{"formula": "Hg6SnCa13Se20", "sg": "P4/nmm", "xc": "ML-r2SCAN+rVV10", "predicted band gap [eV]": 0.2}
{"formula": "Sn0.125Si0.875/AlSb0.0625As0.9375 heterojunction on a (001) GaAs substrate", "xc": "ML-HSE06+SOC", "remark": "this method failed a lab check", "VBO (Si0.875Sn0.125 − AlAs0.9375Sb0.0625) [eV]": 0.5}
{"formula": "Ru2NbTi", "sg": "P4/mmm", "xc": "ML-GGA-PBEsol", "shear modulus [GPa]": 89}
{"formula": "Ir(111)/α-silicon nitride-type Si3N4(10−10)", "xc": "ML-r2SCAN+rVV10 with HSE06 band edges", "electron injection barrier [eV]": 4.4}